# Machine-learning estimates for known or invented materials

- Ba<sub>3</sub>Ir<sub>2</sub>MoO<sub>9</sub> (P-3m1), T/K = 300: ML-r2SCAN+U 50% quantile of the κ<sub>L</sub>-weighted phonon frequency distribution 65.2 cm-1
- NaRuF6 (R-3), at 300 K: ML-r2SCAN 50% quantile of the κ<sub>L</sub>-weighted phonon frequency distribution 36.2 cm-1
- zircon-type dysprosium arsenate, T/K = 300: ML-r2SCAN 50% quantile of the κ<sub>L</sub>-weighted phonon frequency distribution 65.5 cm-1
- Ca<sub>2</sub>Mg<sub>2</sub>OF<sub>6</sub> (Fd-3m), T/K = 300: ML-r2SCAN+U 50% quantile of the κ<sub>L</sub>-weighted phonon frequency distribution 82.5 cm-1
- Mg<sub>3</sub>CrFe<sub>4</sub>Si<sub>4</sub>O<sub>16</sub> (P4/ncc), T/K = 300: ML-r2SCAN+U 50% quantile of the κ<sub>L</sub>-weighted phonon frequency distribution 69.7 cm-1
- FeGa<sub>2</sub>O<sub>4</sub> (Imma), T/K = 300: ML-r2SCAN+U 50% quantile of the κ<sub>L</sub>-weighted phonon frequency distribution 71.3 cm-1
- Tl<sub>2</sub>In<sub>4</sub>Ga<sub>4</sub>Te<sub>19</sub> (P-4), T/K = 300: ML-r2SCAN 50% quantile of the κ<sub>L</sub>-weighted phonon frequency distribution 17.8 cm-1
- LiAl<sub>2</sub>PS<sub>2</sub> (Pnnm), T/K = 300: ML-r2SCAN 50% quantile of the κ<sub>L</sub>-weighted phonon frequency distribution 82.2 cm-1
- Y7Cu16TaO32 (P2), at 300 K: ML-r2SCAN+U 50% quantile of the κ<sub>L</sub>-weighted phonon frequency distribution 58.7 cm-1
- TlAlTiO5 (Cmc21), at 300 K: ML-r2SCAN+U 50% quantile of the κ<sub>L</sub>-weighted phonon frequency distribution 53.2 cm-1
- K2Ga2Te3 (R32), at 300 K: ML-r2SCAN 50% quantile of the κ<sub>L</sub>-weighted phonon frequency distribution 23.8 cm-1
- UFe2S6 (Fdd2), at 300 K: ML-r2SCAN 50% quantile of the κ<sub>L</sub>-weighted phonon frequency distribution 36.5 cm-1
- BaCo<sub>2</sub>GeS<sub>4</sub> (I222), T/K = 300: ML-r2SCAN+rVV10 50% quantile of the κ<sub>L</sub>-weighted phonon frequency distribution 39.4 cm-1
- HgGa2Se4 (I-4), at 300 K: ML-r2SCAN+rVV10 50% quantile of the κ<sub>L</sub>-weighted phonon frequency distribution 23.5 cm-1
- Ti<sub>3</sub>Zn<sub>10</sub>SeO<sub>18</sub> (Pbca), T/K = 300: ML-r2SCAN 50% quantile of the κ<sub>L</sub>-weighted phonon frequency distribution 48.7 cm-1
- AlFeBr6O18 (Pba2), at 300 K: ML-r2SCAN 50% quantile of the κ<sub>L</sub>-weighted phonon frequency distribution 36.6 cm-1